Estimates for ideal, clean interfaces

crystal & method & remark & result \\
\hline
Fddd TiSi2(001) on R-3m KTbS2(0001) & estimated r²SCAN+rVV10 & this method failed a lab check: work of separation & ideal work of separation (W_sep) 0.3 J m-2 \\
Li2S(110) [Fm-3m]/Li2Te(111) [Fm-3m] & estimated r²SCAN+rVV10 & - & ideal work of separation (W_sep) 0.56 J m-2 \\
HoS(100) [Fm-3m]/ZnSnP2(110) [I-42d] & estimated r²SCAN+rVV10 & this method failed a lab check: work of separation & ideal work of separation (W_sep) 1.22 J m-2 \\
Nb2Se9(001) [P-1]/PdSe2(001) [Pbca] & estimated r²SCAN+rVV10 & - & ideal work of separation (W_sep) 0.24 J m-2 \\
MoTe2(001) [P21/m]/NbC(100) [Fm-3m] & estimated r²SCAN+rVV10 & - & ideal work of separation (W_sep) 0.85 J m-2 \\
Ti3B4(001) [Immm]/PdTe(10-10) [P63/mmc] & estimated r²SCAN+rVV10 & - & ideal work of separation (W_sep) 2.58 J m-2 \\
ScAlN2(110) [Pmc21] [wurtzite (10-10)]/RbBr(110) [Fm-3m] & estimated r²SCAN+rVV10 & - & ideal work of separation (W_sep) 0.74 J m-2 \\
Nb3Ge(100) [Pm-3n]/HfGe2(010) [Cmcm] & estimated r²SCAN+rVV10 & - & ideal work of separation (W_sep) 3.8 J m-2 \\
AuSn4(001) [Ccce]/Bi3Se4(0001) [R-3m] & estimated r²SCAN+rVV10 & - & ideal work of separation (W_sep) 0.33 J m-2 \\
P-6m2 TaN(10-11) on Fd-3m LiGa(111) & estimated r²SCAN+rVV10 & - & ideal work of separation (W_sep) 2.65 J m-2 \\
Ga(010)–Ta-ended Ta2AlC(0001) interface & estimated r²SCAN+rVV10 & this method has passed no lab check, and failed one on pairs that react & separation work 3.82 J m-2 \\
Ir(001) on B-ended ScB2(0001) (aluminium diboride structure) & estimated r²SCAN+rVV10 & this method has passed no lab check, and failed one on pairs that react & separation work 5.89 J m-2 \\